Machine-learning estimates, not calculations

Imm2 Cu2GeTe3(010) on Fm-3m ErSb(100) by ML-predicted r²SCAN+rVV10 -> work per unit area to separate the interface into two free surfaces 0.7 J/m2
Fm-3m PrH2(111) on Pmn21 WTe2(001) by ML-predicted r²SCAN+rVV10 -> work per unit area to separate the interface into two free surfaces 0.8 J/m2